Learned estimates of DFT results for real and hypothetical materials.

With ML-r²SCAN with hybrid band edges, we obtain for amorphous Nb0.8Si0.2O1.2 on InAs (remark: a learned potential made the glass; this method failed a lab check) an electron tunneling barrier of 2.16 eV. Calculations on SiGe with an amorphous Nb0.8Si0.2N1.6 overlayer with ML-r²SCAN with hybrid band edges (remark: a learned potential made the glass; this method failed a lab check) yield an electron tunneling barrier of 0.24 eV. Calculations on GaSb with an amorphous Hf0.9Zr0.1O1.71N0.19 overlayer with ML-r²SCAN with hybrid band edges (remark: a learned potential made the glass; this method failed a lab check) yield an electron tunneling barrier of 2.02 eV. With ML-r²SCAN with hybrid band edges, we obtain for Ge with an amorphous SiO0.8N0.8 overlayer (remark: a learned potential made the glass; this method failed a lab check) an electron tunneling barrier of 3.46 eV. Calculations on InAs with an amorphous Ho0.6Sc0.4O1.5 overlayer with ML-r²SCAN with hybrid band edges (remark: a learned potential made the glass; this method failed a lab check; 4f levels left out) yield an electron tunneling barrier of 3.28 eV. With ML-r²SCAN with hybrid band edges, we obtain for 4H-SiC with an amorphous Y2Ca2O5 overlayer (remark: a learned potential made the glass; this method failed a lab check) an electron tunneling barrier of -0.36 eV. With ML-r²SCAN with hybrid band edges, we obtain for GaAs with an amorphous HfO2 overlayer (remark: a learned potential made the glass; this method failed a lab check) an electron tunneling barrier of 2.07 eV. Calculations on 1L MoS2 with an amorphous Ta0.7Mg0.3O1.25N0.53 overlayer with ML-r²SCAN with hybrid band edges (remark: a learned potential made the glass; this method failed a lab check) yield an electron tunneling barrier of 1.22 eV. Calculations on GaP with an amorphous Al2O3 overlayer with ML-r²SCAN with hybrid band edges (remark: a learned potential made the glass; this method failed a lab check) yield an electron tunneling barrier of 1.77 eV. Calculations on 1L MoS2 with an amorphous Sr0.6Al0.4O1.2 overlayer with ML-r²SCAN with hybrid band edges (remark: a learned potential made the glass; this method failed a lab check) yield an electron tunneling barrier of 3.45 eV. With ML-r²SCAN with hybrid band edges, we obtain for 1L WS2 with an amorphous PScO4 overlayer (remark: a learned potential made the glass; this method failed a lab check) an electron tunneling barrier of 2.35 eV. Calculations on amorphous Hf0.7Zn0.3O1.59F0.18 on GaN with ML-r²SCAN with hybrid band edges (remark: a learned potential made the glass; this method failed a lab check) yield an electron tunneling barrier of 1.53 eV. With ML-r²SCAN with hybrid band edges, we obtain for Si3Ge with an amorphous Ti0.6Ca0.4O1.6 overlayer (remark: a learned potential made the glass; this method failed a lab check) an electron tunneling barrier of 0.99 eV. With ML-r²SCAN with hybrid band edges, we obtain for 4H-SiC with an amorphous Ga0.9La0.1O1.09N0.27 overlayer (remark: a learned potential made the glass; this method failed a lab check) an electron tunneling barrier of -0.90 eV. With ML-r²SCAN with hybrid band edges, we obtain for amorphous Si0.6Al0.4S1.8 on GaN (remark: a learned potential made the glass; this method failed a lab check) an electron tunneling barrier of 2.38 eV. Calculations on Ge with an amorphous Tm0.7Si0.3O1.65 overlayer with ML-r²SCAN with hybrid band edges (remark: a learned potential made the glass; this method failed a lab check; 4f levels left out) yield an electron tunneling barrier of 3.17 eV. Calculations on 4H-SiC with an amorphous P0.8Ta0.2O2.5 overlayer with ML-r²SCAN with hybrid band edges (remark: a learned potential made the glass; this method failed a lab check) yield an electron tunneling barrier of 3.30 eV. Calculations on 4H-SiC with an amorphous Hf0.6La0.4O1.54N0.17 overlayer with ML-r²SCAN with hybrid band edges (remark: a learned potential made the glass; this method failed a lab check) yield an electron tunneling barrier of 0.48 eV. With ML-r²SCAN with hybrid band edges, we obtain for GaN with an amorphous Tb0.7Si0.3ON0.43 overlayer (remark: a learned potential made the glass; this method failed a lab check; 4f levels left out) an electron tunneling barrier of 1.59 eV. Calculations on 1L MoTe2 with an amorphous CaO overlayer with ML-r²SCAN with hybrid band edges (remark: a learned potential made the glass; this method failed a lab check) yield an electron tunneling barrier of 2.49 eV. Calculations on 4H-SiC with an amorphous Al0.8Mg0.2O1.4 overlayer with ML-r²SCAN with hybrid band edges (remark: a learned potential made the glass; this method failed a lab check) yield an electron tunneling barrier of 0.84 eV. With ML-r²SCAN with hybrid band edges, we obtain for InSb with an amorphous Al0.9Hf0.1O1.13N0.28 overlayer (remark: a learned potential made the glass; this method failed a lab check) an electron tunneling barrier of 3.16 eV. Calculations on GaN with an amorphous LaO1.09N0.27 overlayer with ML-r²SCAN with hybrid band edges (remark: a learned potential made the glass; this method failed a lab check) yield an electron tunneling barrier of 0.78 eV. With ML-r²SCAN with hybrid band edges, we obtain for amorphous Ge0.9Al0.1O1.95 on InGaP2 (remark: a learned potential made the glass; this method failed a lab check) an electron tunneling barrier of 1.07 eV.